Compound	Symmetry	Case	Theory	Remark	Result
amorphous Mn97Ba3 oxynitride with 19% N	-	-	ML-r²SCAN+rVV10	a learned potential made the glass	density ρ 4.4 g/cm3
a-Al0.75Ti0.19Hf0.06O1.63	-	-	ML-r²SCAN+rVV10	a learned potential made the glass	modulus of elasticity in tension 157 GPa
a-Si0.6Ga0.4O1.8–monolayer tungsten disulfide interface	-	-	ML-r²SCAN with hybrid band edges	a learned potential made the glass; this method failed a lab check	ΔEc (Si0.6Ga0.4O1.8 relative to WS2) 1.1 eV
amorphous SiO2/HfO2 stack with an oxide layer whose cations are 75% barium and 25% indium	-	-	ML-r2SCAN	a learned potential made the glass; this method failed a lab check; the HfO2 is largely crystalline	threshold voltage shift -1.15 V
Fr2Ga2Sb2O7	P-3m1	-	ML-r2SCAN	-	hole effective mass mh* 9 m_e
SmMgIn3	I-4m2	-	ML-r2SCAN	-	compression modulus 57 GPa
YSbSe3	Pnma	temperature: 300	ML-r2SCAN	-	isotopically pure average lattice thermal conductivity at 300 K (r2SCAN, BTE) 1.3 W/(m·K)
ZnInSn	F-43m	In and Sn on each other's sites, charge: 0	ML-r2SCAN	-	energy cost of swapping two nearby atoms 0.1 eV